FrICl6 [R-3m] by ML-HSE06 → predicted bandgap 2.98 eV
Cs2Pu2F7 [No. 65] by ML-HSE06 → predicted bandgap 0.00 eV
ThZrO4 [No. 13] by ML-HSE06 → predicted bandgap 5.96 eV
LaCdGeBr [R-3m] by ML-HSE06 → predicted bandgap 0.76 eV
HfZrPdO6 [P-1] by ML-HSE06 → predicted bandgap 2.75 eV
NaYO2 [No. 15] by ML-GW (G0W0@HSE06) → predicted bandgap 7.34 eV
Bi3GaTe6 [No. 11] by ML-HSE06 → predicted bandgap 0.51 eV
RbNp2SbS8 [No. 8] by ML-HSE06 → predicted bandgap 1.38 eV
BeTi4SeO10F4 [No. 6] by ML-G0W0 with spin-orbit coupling → predicted bandgap 4.70 eV
LaRh2O6 [No. 162] by ML-HSE06 → predicted bandgap 0.36 eV
La2HgTiO6 [No. 26] by ML-HSE06 → predicted bandgap 3.33 eV
Sr6GaN2 [No. 12] by ML-HSE06 → predicted bandgap 0.00 eV